Surrogate-model predictions

Task: estimate the ML-predicted r2SCAN+rVV10 result for Fm-3m Pt(111) on C2/m Pt3Si(10-1).
Answer: ideal work of separation 3.4 J/m^2

Q: What does ML-predicted r2SCAN+rVV10 give for the B1 ErAs (100)/tetragonal CuInSe2 (110) interface (remark: this method failed a lab check: work of separation)?
A: The ideal work of separation is 0.8 J/m^2.

Task: estimate the ML-predicted r2SCAN+rVV10 result for the hexagonal Sm (0001)/trigonal ZrTe2 (0001) interface.
Answer: ideal work of separation 1.7 J/m^2

Q: What does ML-predicted r2SCAN+rVV10 give for the β-Co (100)/tetragonal Ba2HfS4 (001) interface (remark: this method failed a lab check: work of separation)?
A: The ideal work of separation is 1.3 J/m^2.

Q: What does ML-predicted r2SCAN+rVV10 give for F-43m GaSb(110) on R-3m RbNdSe2(10-14)?
A: The ideal work of separation is 0.4 J/m^2.

Q: What does ML-predicted r2SCAN+rVV10 give for the tetragonal NbTe4 (100)/tetragonal BAsO4 (100) interface (remark: this method failed a lab check: work of separation)?
A: The ideal work of separation is 0.3 J/m^2.

Task: estimate the ML-predicted r2SCAN+rVV10 result for Pnma ZrGe(001) on Pbam Y4C5(100).
Answer: ideal work of separation 1.5 J/m^2

Q: What does ML-predicted r2SCAN+rVV10 give for the tetragonal LaOCl (001)/cubic CsPbBr3 (110) interface?
A: The ideal work of separation is 0.3 J/m^2.

Q: What does ML-predicted r2SCAN+rVV10 give for R-3m Ba3P2O8(0001) on R-3 CaPdF6(01-12)?
A: The ideal work of separation is 0.4 J/m^2.

Q: What does ML-predicted r2SCAN+rVV10 give for R-3m KYS2(10-14) on P4mm BaTiO3(110)?
A: The ideal work of separation is 1.1 J/m^2.

Task: estimate the ML-predicted r2SCAN+rVV10 result for the α-Tl (0001)/tetragonal InGaSb2 (100) [zincblende (110)] interface (remark: this method failed a lab check: work of separation).
Answer: ideal work of separation 0.6 J/m^2

Task: estimate the ML-predicted r2SCAN+rVV10 result for F-43m AlSb(110) on Fm-3m NaBr(100).
Answer: ideal work of separation 0.3 J/m^2

Task: estimate the ML-predicted r2SCAN+rVV10 result for the hexagonal Nb2AlC (10-10)/tetragonal SnO2 (100) interface (remark: this method failed a lab check: work of separation).
Answer: ideal work of separation 2.2 J/m^2

Q: What does ML-predicted r2SCAN+rVV10 give for the hexagonal V2AlC (0001)/orthorhombic Ni3B (010) interface?
A: The ideal work of separation is 5.7 J/m^2.

Task: estimate the ML-predicted r2SCAN+rVV10 result for WO3 (001) (monoclinic tungsten trioxide structure) with a Ta (110) overlayer (remark: this method failed a lab check: a work of adhesion's change between two substrates).
Answer: ideal work of separation 2.9 J/m^2

Q: What does ML-predicted r2SCAN+rVV10 give for Fm-3m TiN(100) on Pm-3m MgPd(110)?
A: The ideal work of separation is 1.7 J/m^2.

Q: What does ML-predicted r2SCAN+rVV10 give for the NaCl-type PaN (100)/tetragonal Bi2OS2 (001) interface (remark: this method failed a lab check: work of separation)?
A: The ideal work of separation is 1.8 J/m^2.

Task: estimate the ML-predicted r2SCAN+rVV10 result for the t-ZrO2 (001)/rhombohedral LaAlO3 (01-12) interface.
Answer: ideal work of separation 1.4 J/m^2

Q: What does ML-predicted r2SCAN+rVV10 give for Fm-3m TbTe(100) on P4/mmm TiAlN2(001) [rock salt (100)]?
A: The ideal work of separation is 1.1 J/m^2.

Q: What does ML-predicted r2SCAN+rVV10 give for the rhombohedral InF3 (10-14)/orthorhombic GeF2 (100) interface?
A: The ideal work of separation is 1 J/m^2.

Q: What does ML-predicted r2SCAN+rVV10 give for P21/m HfSe3(101) on I4/mmm Sr2ZnN2(001)?
A: The ideal work of separation is 0.8 J/m^2.

Task: estimate the ML-predicted r2SCAN+rVV10 result for the inverse perovskite K3AuO (100)/monoclinic YNbO4 (010) interface.
Answer: ideal work of separation 0.5 J/m^2

Task: estimate the ML-predicted r2SCAN+rVV10 result for the cubic ScAl3 (111)/B2 LiTl (111) interface.
Answer: ideal work of separation 1.4 J/m^2

Q: What does ML-predicted r2SCAN+rVV10 give for the tetragonal ZrAl3 (101)/rhombohedral CuAlO2 (01-12) interface (remark: this method failed a lab check: work of separation)?
A: The ideal work of separation is 1.3 J/m^2.